Predictions of a model fitted to DFT for materials that may not exist:

crystal & functional & remark & estimated Tauc gap [eV] \\
\hline
amorphous 52HfO$_2$·32.4CaO·15.6Na$_2$O & ML-r2SCAN with HSE06's shift & a learned potential made the glass; this method failed a lab check & 5.27 \\
a-Ge$_{21}$Te$_{61}$Se$_{18}$ & ML-r2SCAN with HSE06's shift & a learned potential made the glass; this method failed a lab check & 0.76 \\
amorphous Sb16Se53Te31 & ML-r2SCAN with HSE06's shift & a learned potential made the glass; this method failed a lab check & 0.81 \\
amorphous 35.1La$_2$O$_3$·41.9TiO$_2$·23ZrO$_2$ & ML-r2SCAN with HSE06's shift & a learned potential made the glass; this method failed a lab check & 4.66 \\
amorphous Nb52Fe30Sr18 oxide & ML-r2SCAN with HSE06's shift & a learned potential made the glass; this method failed a lab check & 4.16 \\
a-Ge$_{20}$Sb$_{23}$Se$_{57}$ & ML-r2SCAN with HSE06's shift & a learned potential made the glass; this method failed a lab check & 1.23 \\
amorphous 66.7HfO$_2$·13Bi$_2$O$_3$·20.3TiO$_2$ & ML-r2SCAN with HSE06's shift & a learned potential made the glass; this method failed a lab check & 3.96 \\
a-Hf$_{0.49}$Al$_{0.29}$Zr$_{0.22}$O$_{0.571}$N$_{0.856}$ & ML-r2SCAN with HSE06's shift & a learned potential made the glass; this method failed a lab check & 3.19 \\
a-Ge$_{21}$Se$_{61}$S$_{18}$ & ML-r2SCAN with HSE06's shift & a learned potential made the glass; this method failed a lab check & 1.87 \\
amorphous 56.2B$_2$O$_3$·31.2BaO·12.5TiO$_2$ & ML-r2SCAN with HSE06's shift & a learned potential made the glass; this method failed a lab check & 4.64 \\
a-Al$_{0.49}$La$_{0.31}$Si$_{0.2}$O$_{0.8}$N$_{0.533}$ & ML-r2SCAN with HSE06's shift & a learned potential made the glass; this method failed a lab check & 4.22 \\
a-Ge$_{36}$Si$_{29}$Te$_{33}$Se$_2$ & ML-r2SCAN with HSE06's shift & a learned potential made the glass; this method failed a lab check & 0.64 \\
amorphous 48.3ZrO$_2$·39.3HfO$_2$·12.4Al$_2$O$_3$ & ML-r2SCAN with HSE06's shift & a learned potential made the glass; this method failed a lab check & 5.29 \\
amorphous 80.2SiO$_2$·7Al$_2$O$_3$·6.4GeO$_2$·6.4CaO & ML-r2SCAN with HSE06's shift & a learned potential made the glass; this method failed a lab check & 6.32 \\
a-Zn$_{14}$Te$_{86}$ & ML-r2SCAN with HSE06's shift & a learned potential made the glass; this method failed a lab check & 0.60 \\
a-Si$_{0.8}$Ti$_{0.2}$O$_{0.211}$N$_{1.193}$ & ML-r2SCAN with HSE06's shift & a learned potential made the glass; this method failed a lab check & 3.33 \\